- Ca₅Si₂O₈(MoO₄) in Pnma, temperature: 300 K: ML-DFT (r2SCAN) κ_L along c 1.30 W/(m·K)
- FeGe₄As₄ in P1, O_As defect, at the defect's most favorable μ limit: ML-r2SCAN with HSE06 band edges (remark: further charges may be stable) formation energy (charge +1, Fermi level at VBM) 1.51 eV
- Cu₂₅Al₇ in P4/mbm: ML-DFT (r2SCAN) B/G ratio 3.11
- Li2MgSnS4 in Pmn21, Li on Sn's site, in the growth that favours it most: ML-r2SCAN with HSE06 band edges (remark: further charges may be stable) formation energy (charge +2, Fermi level at VBM) 0.46 eV